{"compound": "ZnScSb", "space_group": "P21/c", "method": "ML-r²SCAN", "estimated Eg [eV]": 0.00}